{"compound": "Cs6SnPoRh6Se2S8", "space_group": "C2/m", "system": "temperature: 300", "method": "ML-r2SCAN+rVV10", "isotropic average of the lattice thermal conductivity tensor at 300 K without isotopic disorder (phonon Boltzmann equation, r2SCAN meta-GGA) [W/(m·K)]": 0.92}
{"compound": "Ba2HOI", "space_group": "C2/m", "method": "ML-r2SCAN+rVV10", "isotropic average of the lattice thermal conductivity tensor at 300 K without isotopic disorder (phonon Boltzmann equation, r2SCAN meta-GGA) [W/(m·K)]": 2.11}
{"compound": "LaAlO3", "space_group": "R3c", "system": "temperature: 300", "method": "ML-r2SCAN meta-GGA", "isotropic average of the lattice thermal conductivity tensor at 300 K without isotopic disorder (phonon Boltzmann equation, r2SCAN meta-GGA) [W/(m·K)]": 8.9}
{"compound": "Bi2CuScS5", "space_group": "Cmc21", "system": "temperature: 300", "method": "ML-r2SCAN meta-GGA", "isotropic average of the lattice thermal conductivity tensor at 300 K without isotopic disorder (phonon Boltzmann equation, r2SCAN meta-GGA) [W/(m·K)]": 1.26}
{"compound": "Nd3Si2S8Br", "space_group": "C2/c", "system": "300 K", "method": "ML-r2SCAN meta-GGA", "isotopically pure κph [W/(m·K)]": 0.93}
{"compound": "Sr6DySc(BO3)6", "space_group": "R-3", "system": "300 K", "method": "ML-r2SCAN meta-GGA", "isotopically pure κph [W/(m·K)]": 1.60}
{"compound": "ScTiRuO6", "space_group": "P-31c", "system": "300 K", "method": "ML-r2SCAN meta-GGA", "isotopically pure κph [W/(m·K)]": 7.6}
{"compound": "MgInPSe", "space_group": "R3m", "system": "temperature: 300", "method": "ML-r2SCAN+rVV10", "isotropic average of the lattice thermal conductivity tensor at 300 K without isotopic disorder (phonon Boltzmann equation, r2SCAN meta-GGA) [W/(m·K)]": 20.3}